W₂SeS₃ (Pm), Nb_W center by ML-DD-RSH-CAM (remark: further charges may be stable) => acceptor level (0/−) above Ev 0.07 eV
Ca₅Ga₆O₁₄ (P2₁/c), Ga_Ca center by ML-r2SCAN with HSE06 band edges (remark: further charges may be stable) => donor level (+/0) above Ev 3.58 eV